Approximate values: calculated results with some random noise added.

Note that the approximate DFT-HSE06 impurity segregation energy (interface minus bulk GaAs) for substitutional Ge on the Ga or In site at the In0.25Ga0.75As/GaAs(001) heterointerface (1.56 x 10^14 cm^-2) is about 0.0 eV.
As for In in place of Ge or Si at the interface of Si0.5Ge0.5 on Si(110) (1.19×10¹⁴ per cm²) (remark: the alloy is an ordered stand-in), the ΔE_seg (bulk Si → interface) with approximate DFT-HSE06 comes out at about -0.27 eV.
Modelling interstitial Cu at the Si0.5Ge0.5/Si(110) interface (1.19 x 10^14 cm^-2) (remark: the alloy is an ordered stand-in) with approximate DFT-HSE06, one finds that the ΔE_seg (bulk Si → interface) is 0.00 eV.
Going by approximate DFT-r2SCAN, the impurity segregation energy (interface minus bulk Al0.25Ga0.75N) for substitutional In on the Al or Ga site at the Al0.25Ga0.75N/GaN(0001) heterointerface (2.85 x 10^14 cm^-2) should be 0.05 eV.
Note that the approximate DFT-HSE06 ΔE_seg (bulk Si → interface) for Se_Ge or Se_Si at the Si0.5Ge0.5/Si(110) interface (1.19 x 10^14 cm^-2) (remark: the alloy is an ordered stand-in) is about 0.00 eV.
The value we adopt for the approximate DFT-r2SCAN impurity segregation energy (interface minus bulk GaAs) of B in place of Al or Ga at the interface of AlAs on GaAs(001) (1.56×10¹⁴ per cm²) is 0.03 eV.
System: substitutional In on the Al or Ga site at the Al0.5Ga0.5As/GaAs(001) heterointerface (1.56 x 10^14 cm^-2); functional: approximate DFT-HSE06; impurity segregation energy (interface minus bulk GaAs): about -0.09 eV.
The impurity segregation energy (interface minus bulk AlAs) obtained with approximate DFT-r2SCAN for substitutional Ge on the Al or Ga site at the AlAs/GaAs(001) heterointerface (1.56 x 10^14 cm^-2) is about -0.1 eV.
If approximate DFT-r2SCAN is used for substitutional Sn on the Ga or In site at the In0.25Ga0.75N/GaN(0001) heterointerface (2.85 x 10^14 cm^-2), the resulting impurity segregation energy (interface minus bulk GaN) is -0.3 eV.
Evaluating the impurity segregation energy (interface minus bulk In0.25Ga0.75N) for substitutional Sc on the Ga or In site at the In0.25Ga0.75N/GaN(0001) heterointerface (0.95 x 10^14 cm^-2) (remark: a nearly equal site gives another shift) with approximate DFT-r2SCAN gives -0.1 eV.
When interstitial Cl at the Si0.5Ge0.5/Si(111) interface (0.65 x 10^14 cm^-2) (remark: the alloy is an ordered stand-in) is treated with approximate DFT-r2SCAN, the impurity segregation energy (interface minus bulk Si0.5Ge0.5) is about 0.0 eV.
In the approximate DFT-HSE06 description of substitutional Ga on Ge or Si sites at the Ge/Si(111) interface (1.95 x 10^14 cm^-2), the ΔE_seg (bulk Ge → interface) is 0.03 eV.
Note on Sb in place of As at the interface of Al0.5Ga0.5As on GaAs(001) (0.78×10¹⁴ per cm²): impurity segregation energy (interface minus bulk GaAs) with approximate DFT-r2SCAN is about 0.00 eV.
The ΔE_seg (bulk Ge → interface) that approximate DFT-r2SCAN assigns to Se in place of Ge or Si at the interface of Ge on Si(110) (1.59×10¹⁴ per cm²) is 0.04 eV.
With approximate DFT-r2SCAN, the impurity segregation energy (interface minus bulk GaAs) for Al0.25Ga0.75As on (001) GaAs with Te substitution for As at the interface (0.78 x 10^14 cm^-2) is 0.0 eV.
Within approximate DFT-r2SCAN, the ΔE_seg (bulk Si → interface) for Al in place of Si at the interface of GaP on Si(001) (1.69×10¹⁴ per cm²) comes to -1.03 eV.
For reference, the approximate DFT-r2SCAN impurity segregation energy (interface minus bulk In0.5Al0.5As) for substitutional S on the As or P site at the In0.5Al0.5As/InP(001) heterointerface (1.43 x 10^14 cm^-2) is about -0.09 eV.
